At the ML-r²SCAN with HSE06 band edges level, an interstitial H atom in ScWN₃ (space group R3c) (growth conditions giving the lowest defect formation energy) (remark: further charges may be stable) shows a ΔH_f (E_F = E_VBM + E_g/2) of 0.09 eV.
According to ML-r2SCAN, the Pt_Mg–Mg_Pt double antisite in Sr₃MgPt₈ (space group R3m) (charge: 0) has an E_f (close antisite pair) of 1.51 eV.
According to ML-r²SCAN with HSE06 band edges, Al vacancy in SrAl(BO3)F2 (space group P-62c) (remark: further charges may be stable) has a (+1/0) CTL above the VBM of 1.33 eV.
According to ML-r²SCAN+rVV10, amorphous Si64B14Al14Ta8 oxynitride with 38% N (remark: a learned potential made the glass) has a formation energy E_f of -2.16 eV per atom.
At the ML-r2SCAN level, Pd and Ti on each other's sites in Ti3Pd5 (space group P4/mmm) (charge: 0) shows an E_f (close antisite pair) of 0.82 eV.
According to ML-r2SCAN, Al₃Sn deposited on ZrO₂ (remark: a learned potential made the glass; this method failed a lab check) has an effective work function (EWF) of 3.67 eV.
At the ML model of the study of adsorption in HSE06 (starting from r²SCAN's structures) level, the (111) surface of Cu14ZnSi (space group I4/mmm) shows a HSE06-calculated sulfur adsorption energy ΔE_S of -1.26 eV.
According to ML-r²SCAN, quasi-harmonic to first order, ScSbO4 (space group Pnc2) has a r²SCAN orientation-averaged coefficient of linear thermal expansion at 300 K of 4.2 ppm/°C.
At the ML-r2SCAN level, MnMo₄Zn (space group P3̄m1) shows a modulus of rigidity (G) of 88 GPa.
According to ML-r²SCAN+rVV10 with HSE06 band edges, VP(101̄0) (P6₃/mmc)/BaCu₂Se₂(100) (Pnma) (remark: this method failed a lab check) has an n-type Schottky barrier height of 0.92 eV.
According to ML-r²SCAN with HSE06 band edges, TiNi2Ga on F-terminated diamond(111) (remark: this method failed a lab check) has an n-type Schottky barrier height of 0.60 eV.
At the ML-r2SCAN level, the Sc₃CoC₄/ZnSe(110) contact shows an interfacial energy γ of -0.71 J/m2.
According to an ML model of the study of adsorption in HSE06+D4 (starting from r²SCAN's structures), the (102) surface of Ti4RhPd (space group P4/mmm) has an energy of adsorption of sulfur from D4-corrected HSE06 of -3.88 eV.
According to ML-HSE06, Ti on Y's site in KTlLaYO5 (space group P4/nmm) (remark: further charges may be stable) has a (0/-1) CTL above the VBM of 2.70 eV.
At the ML-r2SCAN level, TaB on Cd2SeTe(001) shows an interfacial energy γ of 1.83 J/m2.
At the ML-r²SCAN+rVV10 level, C₁₂H₁₂N₂Te₃S (space group P1̄) shows an estimated electronic band gap of 1.42 eV.
At the ML-RPBE level, the (001) face of VAuSb (space group P4/nmm) shows a RPBE-calculated hydrogen adsorption energy ΔE_H* of 0.34 eV.
According to ML-r2SCAN, the (01-12) surface of Sc2AgIn3 (space group R-3m) has a workfunction of 3.95 eV.
According to ML-r2SCAN, CoRh deposited on HfO₂, with 4.5 interfacial O atoms per nm² (remark: a learned potential made the glass) has a work per unit area to separate the interface without relaxation of 2.29 J/m2.
According to ML-r²SCAN+rVV10, B14H10ClF3S (space group P-1) has a hole effective mass of 9.6 m_e.
According to ML-r²SCANh, a neutral S-site vacancy in LiTlPaS₃ (space group Cmcm) (S-rich chemical potentials) has an energy of formation of 4.08 eV.
According to ML-HSE06, K2HgTe (space group Fm-3m) has an estimated electronic band gap of 2.30 eV.
At the ML-r²SCAN+rVV10 with HSE06 band edges level, Rh(100) (Fm3̄m)/RuP₂(101) (Pnnm) (remark: this method failed a lab check) shows an n-type Schottky barrier height of 0.50 eV.
According to ML-r2SCAN, the (10-2) surface of CsCuPTeSe2 (space group P21/c) has an ionization potential (IP) of 4.25 eV.
According to ML-r2SCAN, the (100) face of BaSr₃HfSnO₇Se (space group C2/m) has an E_surf of 0.77 J/m2.
According to ML-HSE06, Sr₂HgS₃ (space group Pnma) has an ε_∞ of 5.41.
According to ML-r²SCAN+rVV10, USe₂Br₂ (space group P1̄) has an estimated electronic band gap of 0.79 eV.
At the ML-r2SCAN level, Ag₂B₅Rh₃ (space group I4/mmm) shows an estimated electronic band gap of 0.00 eV.
According to an ML model of a dielectric-dependent hybrid + SOC, the BiScO₃/KₓAg₁₋ₓTaO₃ (x = 0.5) interface, pseudomorphic on La₀.₅Bi₀.₅LuO₃(001) (remark: this method failed a lab check) has a valence-band edge of BiScO₃ above that of K₀.₅Ag₀.₅TaO₃ of 0.36 eV.
At the ML-r2SCAN level, the (102) face of Zr₁₂C₃O₄ (space group P4mm) shows an E_surf of 1.96 J/m2.
According to an ML model of a dielectric-dependent hybrid + SOC, the CaₓPb₁₋ₓHfO₃ (x = 0.5)/NaTaₓSb₁₋ₓO₃ (x = 0.5) interface, pseudomorphic on Sr₀.₅Pb₀.₅HfO₃(001) (remark: this method failed a lab check) has a valence-band edge of Ca₀.₅Pb₀.₅HfO₃ above that of NaTa₀.₅Sb₀.₅O₃ of 1.21 eV.
At the ML-r2SCAN level, YCo₂In₅ (space group Immm) shows a ħω_p of 2.64 eV.